Properties predicted by machine learning for real and hypothetical materials (not simulated directly):

When melt-quenched amorphous Hf$_{11.4}$W$_{8.9}$Al$_{7.6}$Si$_{3.8}$O$_{68.4}$ is calculated with ML-r2SCAN+rVV10 (remark: a learned potential made the glass), the elastic modulus is 79 GPa.
When melt-quenched amorphous CaSiO (atomic ratio Ca:Si:O = 27:66:7, density 2.595 g/cm³) is calculated with ML-r2SCAN+rVV10 (remark: a learned potential made the glass), the elastic modulus is 90 GPa.
We ran ML-r2SCAN+rVV10 on amorphous Bi56Nb26Hf18 oxide (remark: a learned potential made the glass) and found that its elastic modulus is 64 GPa.
We ran ML-r2SCAN+rVV10 on melt-quenched amorphous SiB$_{1.593}$N$_{1.111}$ (density 2.446 g/cm³) (remark: a learned potential made the glass) and found that its elastic modulus is 187 GPa.
We ran ML-r2SCAN+rVV10 on melt-quenched amorphous AgGeSb (atomic ratio Ag:Ge:Sb = 37:28:35) (remark: a learned potential made the glass) and found that its elastic modulus is 45.3 GPa.
We ran ML-r2SCAN+rVV10 on amorphous Al66Fe34 oxide (remark: a learned potential made the glass) and found that its elastic modulus is 139 GPa.
We ran ML-r2SCAN+rVV10 on amorphous Ag26Ge22Te52 (remark: a learned potential made the glass) and found that its elastic modulus is 33.0 GPa.
When melt-quenched amorphous Ge$_{13.7}$Ga$_{10.4}$Hf$_{6.5}$In$_{5.4}$O$_{64}$ is calculated with ML-r2SCAN+rVV10 (remark: a learned potential made the glass), the elastic modulus is 99 GPa.
When a-WCa (atomic ratio W:Ca = 79:21) is calculated with ML-r²SCAN (remark: a learned potential made the glass; the modulus is about 15% above a fully relaxed glass's), the elastic modulus is 89 GPa.
We ran ML-r2SCAN+rVV10 on melt-quenched amorphous Ti$_{24.5}$Si$_{4.36}$Hf$_{4.03}$Ba$_{0.67}$O$_{66.44}$ (remark: a learned potential made the glass) and found that its elastic modulus is 114 GPa.
We ran ML-r2SCAN+rVV10 on melt-quenched amorphous GeAsSbSe (atomic ratio Ge:As:Sb:Se = 26:8:13:53) (remark: a learned potential made the glass) and found that its elastic modulus is 21.9 GPa.
When amorphous Sb51In49 oxide is calculated with ML-r2SCAN+rVV10 (remark: a learned potential made the glass), the elastic modulus is 103 GPa.
We ran ML-r2SCAN+rVV10 on amorphous La69Cu21Ba5Al5 oxide (remark: a learned potential made the glass) and found that its elastic modulus is 76 GPa.
We ran ML-r2SCAN+rVV10 on a-SnTi (atomic ratio Sn:Ti = 72:28) (remark: a learned potential made the glass) and found that its elastic modulus is 58 GPa.
We ran ML-r2SCAN+rVV10 on amorphous Ta19Al6S36Te39 (remark: a learned potential made the glass) and found that its elastic modulus is 28.5 GPa.
When melt-quenched amorphous BaSi (atomic ratio Ba:Si = 58:42) is calculated with ML-r2SCAN+rVV10 (remark: a learned potential made the glass), the elastic modulus is 25.9 GPa.
We ran ML-r2SCAN+rVV10 on melt-quenched amorphous Ta$_{10.3}$La$_{9.3}$Ge$_{8}$Ti$_{5.6}$O$_{66.8}$ (remark: a learned potential made the glass) and found that its elastic modulus is 85 GPa.
We ran ML-r²SCAN on a-FeNbTaSi (atomic ratio Fe:Nb:Ta:Si = 47:19:18:16) (remark: a learned potential made the glass; the modulus is about 15% above a fully relaxed glass's) and found that its elastic modulus is 156 GPa.
We ran ML-r2SCAN+rVV10 on melt-quenched amorphous La$_{14.2}$Ta$_{13.2}$Ga$_{7.3}$O$_{65.3}$ (remark: a learned potential made the glass) and found that its elastic modulus is 88 GPa.
When amorphous Ca68B27P5 oxide is calculated with ML-r2SCAN+rVV10 (remark: a learned potential made the glass), the elastic modulus is 68 GPa.
We ran ML-r2SCAN+rVV10 on melt-quenched amorphous Hf$_{27}$Ba$_{9.5}$O$_{63.5}$ (remark: a learned potential made the glass) and found that its elastic modulus is 97 GPa.
We ran ML-r2SCAN+rVV10 on melt-quenched amorphous Ti$_{20.7}$In$_{11.1}$Zn$_{5.2}$O$_{63.1}$ (remark: a learned potential made the glass) and found that its elastic modulus is 115 GPa.
When melt-quenched amorphous GeSiS (atomic ratio Ge:Si:S = 5:87:8) is calculated with ML-r2SCAN+rVV10 (remark: a learned potential made the glass), the elastic modulus is 93 GPa.
We ran ML-r2SCAN+rVV10 on melt-quenched amorphous Si$_{18.4}$W$_{9.6}$Ge$_{2.1}$O$_{69.9}$ (remark: a learned potential made the glass) and found that its elastic modulus is 46.7 GPa.